However they are worded, all statements below give machine-learned estimates of the named method's results, not calculations or measurements. Some random noise has been added.

We consider one Fe atom in an interstitial position at the Ge(001) face beneath a layer of Gd3Si5 (remark: an idealized interface), for which the surrogate r2SCAN meta-GGA segregation energy (best interface site versus semiconductor bulk, negative values favour pile-up) is about -3.60 eV.
Property: interface segregation energy (lowest-energy interface site minus semiconductor bulk site); system: the Mo interstitial at the junction of WGe2 (MoSi2 type) and Ge(111) (remark: an idealized interface); surrogate r2SCAN meta-GGA value: about -2.82 eV.
Result for one P atom in place of a host Si atom at the interface of Si(001) with an overlayer of HfB2 (remark: an idealized interface), surrogate r2SCAN meta-GGA level, segregation energy per dopant atom: -1.2 eV.
When one Cr atom in an interstitial position at the interface that Si(001) forms with La5Si3 (remark: an idealized interface) is treated with surrogate r2SCAN meta-GGA, the minimum segregation energy (interface minus semiconductor interior, at the most favourable site) is about -1.4 eV.
For reference, the surrogate r2SCAN meta-GGA minimum segregation energy (interface minus semiconductor interior, at the most favourable site) for the Hf_i defect at the buried interface of Mo3Si (A15)-covered SiGe(110) (remark: an idealized interface) is about -3.0 eV.
